Calculated results with some random noise added

formula & case & functional & distance of the 0/-1 level below the conduction band [eV] \\
\hline
polar orthorhombic HfO2 & titanium atom occupying a hafnium site & approximate HSE06 & 2.35 \\